Machine-learning estimates, not calculations

c-boron nitride, Cu–O complex (Cu(i)–O(N))
functional: surrogate HSE06
association energy ((O(N)-Cu(i)) (q = 0) from O(N) (q = +1) + Cu(i) (q = -1), positive = bound): 2.45 eV